Machine-learning estimates, not calculations

When cubic YPd₃(100)/orthorhombic CaH₂(001) is calculated with ML-estimated r2SCAN+rVV10 (remark: this method failed a lab check: work of separation), the work of separation is 1.84 J/m².
We ran ML-estimated r2SCAN+rVV10 on cubic InTe(100)/cubic Ca₃BiN(100) (remark: this method failed a lab check: work of separation) and found that its work of separation is 1 J/m².
When cubic GeTe(110)/orthorhombic Zn₂SnO₄(010) [spinel (110)] is calculated with ML-estimated r2SCAN+rVV10, the work of separation is 1.4 J/m².
We ran ML-estimated r2SCAN+rVV10 on tetragonal NbIr(100)/cubic Cu(100) and found that its work of separation is 3.86 J/m².
When hexagonal Hf₃Al₃C₅(0001)/rhombohedral Ag₃AsSe₃(11-20) is calculated with ML-estimated r2SCAN+rVV10 (remark: this method failed a lab check: work of separation), the work of separation is 1.9 J/m².
We ran ML-estimated r2SCAN+rVV10 on orthorhombic ZrGeTe₄(010)/tetragonal CuInS₂(110) and found that its work of separation is 0.35 J/m².
We ran ML-estimated r2SCAN+rVV10 on tetragonal Ta₂Ni(110)/cubic PaAs(100) and found that its work of separation is 3.68 J/m².
We ran ML-estimated r2SCAN+rVV10 on rhombohedral NaInS₂(10-14)/monoclinic Cu₂SnS₃(010) and found that its work of separation is 0.66 J/m².
When monoclinic BiVO₄(010)/rhombohedral NaHF₂(01-12) is calculated with ML-estimated r2SCAN+rVV10, the work of separation is 0.54 J/m².
When tetragonal ZnGeAs₂(110)/trigonal Hf₂N₂S(0001) is calculated with ML-estimated r2SCAN+rVV10, the work of separation is 0.65 J/m².
We ran ML-estimated r2SCAN+rVV10 on cubic Ti₃InN(100)/cubic AuZn(110) and found that its work of separation is 2.73 J/m².
We ran ML-estimated r2SCAN+rVV10 on Pnma PtSi(100) on Pm-3n Nb3Ge(100) and found that its work of separation is 3.81 J/m².
When trigonal IrGe₄(10-11)/cubic RbCaF₃(100) is calculated with ML-estimated r2SCAN+rVV10 (remark: this method failed a lab check: work of separation), the work of separation is 0.65 J/m².
When cubic PbF₂(110)/orthorhombic BaPbO₃(100) is calculated with ML-estimated r2SCAN+rVV10, the work of separation is 0.74 J/m².
When cubic Co(100)/TaN(11-20) [P-62m] is calculated with ML-estimated r2SCAN+rVV10, the work of separation is 3.06 J/m².
We ran ML-estimated r2SCAN+rVV10 on tetragonal HfSiO₄(101)/cubic CdF₂(111) and found that its work of separation is 1.24 J/m².